ML-r2SCAN+rVV10 predicts that cubic Bi₆O₁₉Sr₄ (I23) has a valence-band density-of-states effective mass of 11 m0.

ML-r2SCAN+rVV10 gives monoclinic Cl₆NaSbTl₂ (P2₁/c) a valence-band density-of-states effective mass of 5 m0.

ML-r2SCAN+rVV10 gives Sn26H36CoN2O14 (P-1) a valence-band density-of-states effective mass of 5 m0.

ML-r2SCAN+U predicts that Ra2CoSi2O7 (Pmmn) has a valence-band density-of-states effective mass of 13 m0.

ML-r2SCAN+rVV10 predicts that monoclinic Br₂Ca₃S₂ (C2/m) has a valence-band density-of-states effective mass of 2.1 m0.

ML-r2SCAN+rVV10 predicts that monoclinic C₁₆H₁₄INO (P2₁) has a valence-band density-of-states effective mass of 9 m0.

ML-r2SCAN+rVV10 predicts that BaCa2CdSe4 (Cmcm) has a valence-band density-of-states effective mass of 1.0 m0.

ML-r2SCAN predicts that triclinic Ba₃O₁₄PbV₄ (P1̄) has a valence-band density-of-states effective mass of 10 m0.